Estimated by a model fitted to DFT

| Crystal | Space group | System | Functional | Remark | Result |
|---|---|---|---|---|---|
| cubic yttrium(III) oxide | - | nearest-neighbor N_O–Se_O pair | ML-HSE06 | shallow levels aren't counted | (3+/4+) level relative to the valence band maximum 1.06 eV |
| silicon | - | nearest-neighbor Li_Si–Ni_Si pair | estimated HSE06 | shallow levels aren't counted | (-/0) level relative to the valence band maximum 0.58 eV |
| cubic scandium(III) oxide | Ia-3 | nearest-neighbor W_Sc–V_Sc pair | surrogate HSE06 | shallow levels aren't counted | (3-/2-) level relative to the valence band maximum 5.47 eV |
| disilicon dinitride oxide | Cmc2_1 | nearest-neighbor Cu_i–K_i pair | estimated HSE06 | shallow levels aren't counted | (0/2+) level relative to the valence band maximum 3.66 eV |
| theta-aluminium oxide | - | nearest-neighbor Br_O–V_Al pair | ML-predicted HSE06 | shallow levels aren't counted | (2-/-) level relative to the valence band maximum 2.44 eV |
| antiferrodistortive strontium titanium oxide | - | nearest-neighbor P_Ti–Sc_Ti pair | ML-predicted HSE06 | shallow levels aren't counted | (2-/0) level relative to the valence band maximum 3.33 eV |
| gallium(III) nitride | - | nearest-neighbor C_Ga–Ga_i pair | ML-predicted HSE06 | shallow levels aren't counted | (+/2+) level relative to the valence band maximum 2.48 eV |
| m-zirconium oxide | - | nearest-neighbor C_Zr–Co_i pair | estimated HSE06 | shallow levels aren't counted | (+/2+) level relative to the valence band maximum 2.56 eV |
| rutile (titania) | - | nearest-neighbor V_Ti–V_Ti pair | estimated HSE06 | shallow levels aren't counted | (4-/0) level relative to the valence band maximum 1.11 eV |
| 4H-SiC | P63mc | Ru on Si's site next to interstitial H | ML-estimated HSE06 | shallow levels aren't counted | (2-/-) level relative to the valence band maximum 2.91 eV |
| zinc telluride | - | nearest-neighbor Ta_Zn–Fe_i pair | ML-predicted HSE06 | shallow levels aren't counted | (+/2+) level relative to the valence band maximum 0.52 eV |
| ceria (cerium(IV) oxide) | Fm-3m | nearest-neighbor Li_Ce–K_i pair | ML-estimated HSE06 | shallow levels aren't counted | (2-/-) level relative to the valence band maximum 1.42 eV |